1. Ga₆Ge₇₃Sb₇S₁₄ glass: an ML model of a learned potential volumetric mass density 4.72 g/cm³
2. C18H11ClN2S in P-1: ML-r2SCAN and r2SCAN+rVV10 static ε_r 4.20
3. Pm-3m TiTc(100) on I41/a AgTcO4(001): ML-r2SCAN+rVV10 with HSE06 band edges (remark: this method failed a lab check) Φ_Bn 0.11 eV
4. L21 Co₂FeAl(100)/cubic LaN(100) interface: ML-r2SCAN+rVV10 with HSE06 band edges (remark: this method failed a lab check) Φ_Bn -0.41 eV